Estimated by a model fitted to DFT

surrogate r2SCAN+rVV10 gives Ce(001) on Mo2C(110) (ζ-Fe2N structure) (remark: this method has passed no lab check, and failed one on pairs that react) a W_sep of 3.9 J/m2.
surrogate r2SCAN+rVV10 gives R-3m Bi(01-12) on Pm-3m Ca3PN(110) (remark: this method failed a lab check: work of separation) a W_sep of 0.7 J/m2.
surrogate r2SCAN+rVV10 predicts that P42/mnm V8N(110) on I4/mmm In(101) has a W_sep of 2.9 J/m2.
surrogate r2SCAN+rVV10 predicts that Tl(0001) grown on SrSe(100) (remark: this method failed a lab check: work of separation) has a W_sep of 0.5 J/m2.